Surrogate-model predictions

HfO2 (Pca2_1, #29), tin–nitrogen defect pair (Sn_Hf–N_i) by surrogate HSE => binding energy (positive if they attract) (Sn_Hf(0) + N_i(-1) → Sn_Hf–N_i(-1)) 0.24 eV